Surrogate-model predictions

ML-predicted r²SCAN+rVV10 predicts that cubic lead telluride (111) on hexagonal beryllium oxide (0001)B has a W<sub>sep</sub> of 0.6 J/m^2.

ML-predicted r²SCAN+rVV10 gives I-42m Cu2HgSiTe4(001) on P-4m2 InGaAs2(001) [zincblende (100)] a W<sub>sep</sub> of 0.9 J/m^2.

ML-predicted r²SCAN+rVV10 predicts that F-43m BAs(111)B on Fm-3m CaF2(111) has a W<sub>sep</sub> of 0.8 J/m^2.

ML-predicted r²SCAN+rVV10 gives a tungsten(110)/Re-terminated rhenium diboride (0001) stack (remark: this method has passed no lab check, and failed one on pairs that react) a W<sub>sep</sub> of 6.9 J/m^2.

ML-predicted r²SCAN+rVV10 gives an iridium(001)/lanthanum gallate (010) stack (remark: this method failed a lab check: a work of adhesion's change between two substrates) a W<sub>sep</sub> of 2.3 J/m^2.

ML-predicted r²SCAN+rVV10 gives Pm-3m LiTl(110) on P42/mnm ZnSb2O6(101) (remark: this method failed a lab check: work of separation) a W<sub>sep</sub> of 2.2 J/m^2.

ML-predicted r²SCAN+rVV10 predicts that CsCl-type thorium monotelluride (100) on marcasite-type copper diselenide (101) has a W<sub>sep</sub> of 4.9 J/m^2.

ML-predicted r²SCAN+rVV10 gives tetragonal pentatungsten trisilicide (100) on cubic beryllium sulfide (100) (remark: this method failed a lab check: work of separation) a W<sub>sep</sub> of 1.8 J/m^2.